Task: estimate the ML-r2SCAN+rVV10 and r2SCAN result for CsAgSiAs₂ in Cmme, no. 67.
Answer: hole polaron binding 14.8 meV

Task: estimate the ML-r2SCAN+rVV10 and r2SCAN result for Sr3Sb2P4 in C2/c.
Answer: hole polaron binding 21.4 meV

Q: What does ML-r2SCAN+rVV10 and r2SCAN give for Mg₅Ca₃O₈ (magnesium calcium oxide) in P-4m2, no. 115?
A: The hole polaron binding is 343 meV.

Q: What does ML-r2SCAN+rVV10 and r2SCAN give for WThSe₄ (tungsten thorium selenide) in P-6m2, no. 187?
A: The hole polaron binding is 6.5 meV.